Estimates, from a fitted model

For each compound: ML-estimated bandgap [electron-volts]; ML-estimated highest zone-centre phonon frequency [cm⁻¹]; ML-estimated average volume per atom [Å³]; ML-estimated formation energy [eV atom⁻¹]
Hg3HfSb2Se8 = 1.24 243 26.9 -0.49
EuRbI3 = 2.67 124 46.0 -1.82
Ga4CdAs4S [R3m] = 1.42 337 23.0 -0.49
Al0.2Cd0.9Sb0.1Te0.8 = 1.45 317 31.6 -0.44
Li4.8Cs3.2TiO6 = 4.48 712 15.66 -2.20
Cs0.7Rb0.3Cl = 8.01 126 35.3 -2.29
Sm4MgTe7 = 0.94 206 31.1 -1.54
Ca5ZnO6 = 5.56 510 13.19 -3.03
TlGeS = 1.01 331 25.5 -0.29
Ce3Mg2Sb3O14 = 3.15 781 12.84 -2.78
ErNdS3 = 2.27 333 22.8 -2.35
RbV0.97P0.03O3 = 2.95 1015 17.15 -2.43
LiS2H2C2ClN2 = 4.12 3182 15.39 -0.29
BaKB5S9 = 3.05 943 21.6 -0.91
Se0.85S0.15 = 1.98 357 27.1 0.01
Cu2ZnSn0.2Si0.8S4 [I-4] = 2.53 512 18.53 -0.69
Cu0.69Mg0.31O = 0.99 589 9.92 -1.46
Bi2Cr4Al2Er2O21 = 2.10 964 13.57 -2.29
VGa3Ba3Ge2O14 = 3.58 918 14.57 -2.57
MnPrS3 = 1.22 357 20.5 -1.68
TeH4C4O7 = 3.33 3325 11.15 -0.88
Zn0.96Se0.04O = 3.23 575 12.19 -1.77
MgCaPF = 2.40 383 18.07 -2.25
Zr1.86Cu0.7Cs0.3S4 = 1.10 403 21.8 -1.61